Learned estimates of DFT results (not calculations)

Ba4Rh3TcO12 (R-3m) by ML-r²SCAN -> bulk elastic modulus 123 GPa
GaTeAuSe (P1) by ML-r2SCAN+rVV10 -> bulk elastic modulus 26.4 GPa
KSr2Ag6As6 (P-62m) by ML-r2SCAN+rVV10 -> bulk elastic modulus 61 GPa
Ba4Sr3Si6Ru6Pt (F-43m) by ML-r²SCAN -> bulk elastic modulus 56 GPa
MgIn3Si3Sn6Te16 (Fm-3m) by ML-r²SCAN -> bulk elastic modulus 38.7 GPa
Lu8SnGe3O20 (P-1) by ML-r2SCAN+U -> bulk elastic modulus 150 GPa
Ac4Bi2O3 (P4_2/nnm) by ML-r²SCAN -> bulk elastic modulus 61 GPa
Ni2ZrGa (Fm-3m) by ML-r²SCAN -> bulk elastic modulus 169 GPa